In place of calculations or measurements, all entries below give a machine-learned model's estimate of what the named method would yield. Some random noise has been added.

Density functional theory with ML-predicted HSE06 puts the neutral binding energy (referenced to the two isolated neutral defects, positive if pairing is favoured) for the Li_Si substitutional defect in the first coordination shell of the As-on-Ge substitution in SiGe, ordered as zinc blende (the real alloy is random) at 2.13 eV.
The ML-predicted HSE06 result for the binding energy (energy released when two neutral defects form a neutral pair) of a single Li interstitial adjacent to the Nb interstitial in SiGe is 1.0 eV.
For the neutral-interstitial binding energy of an interstitial N atom held at a complex of one vacancy and two S on adjoining lattice sites in Ge, ML-predicted HSE06 yields 2.58 eV.
The ML-predicted HSE06 functional places the binding energy for one S atom in place of a host Ge atom with a vacant Ge site as its nearest neighbour in SiGe (F-43m) (remark: all defects neutral) at 2.7 eV.
The neutral-pair binding energy that ML-predicted HSE06 assigns to the 1NN complex of one B atom in an interstitial position with Ba on a host lattice site in germanium is 2.39 eV.
System: a complex of Si substituting for Ge and an extra Fe atom between lattice sites at nearest-neighbour separation in Ge (Fd-3m) (remark: all defects neutral); functional: ML-predicted HSE06; defect-pair binding energy: 0.19 eV.
Within ML-predicted HSE06, the pair binding energy (energy of the isolated neutral defects minus that of the neutral pair) for a complex of substitutional La on the Ge site and a single Nb atom replacing Si at nearest-neighbour separation in SiGe comes to 3.7 eV.
Turning to Si (Fd-3m) containing an interstitial Zn atom attached to a cluster of two Te substituted next to a vacancy, the ML-predicted HSE06 interstitial trapping energy (energy before capture minus energy after, neutral charge states throughout) amounts to 3.9 eV.
ML-predicted HSE06 | the complex formed when one Pt atom in an interstitial position joins the N2V cluster in Ge | neutral-interstitial binding energy | 3.0 eV
With ML-predicted HSE06, the interstitial-to-cluster binding energy for vanadium at an interstitial site trapped by a vacant site bordered by two Bi in substitutional positions in Si (Fd-3m) (remark: all defects neutral) is 2.1 eV.
